Predictions of a model fitted to DFT for known or invented materials:

[ML-r2SCAN] Sr₂Y₅Cu₁₁Ag₂Pt in P6₃/mmc: plasmonic quality −ε1/ε2 at 633 nm = 0.62
[ML-r2SCAN] La₂Ni₃Ga₄ in Fmmm: plasmonic quality −ε1/ε2 at 633 nm = 0.13
[ML-r2SCAN] Ag₆GaSn in P4/mmm: plasmonic quality −ε1/ε2 at 633 nm = 2.64
[ML-r2SCAN] Sr₂Pd₄Ga₃Si in P4̄m2: plasmonic quality −ε1/ε2 at 633 nm = 1.16